Surrogate-model predictions for real and hypothetical materials:

formula; symmetry; functional; largest energy harvesting figure of merit e31,f²/ε [GPa]
CoAlSF5; P1, #1; ML-r2SCAN+U and HSE06; 1.52